Estimated by a model fitted to DFT

Crystal & Case & Method & Binding energy (positive if they attract) (Fermi level at mid-gap) [eV] \\
\hline
Hf0.5Zr0.5O2 in hafnia's polar orthorhombic form, with Hf and Zr in alternate (001) planes & one Lu atom in place of a host Hf atom immediately neighbouring one Ta atom in place of a host Hf atom & estimated HSE06 & 0.22 \\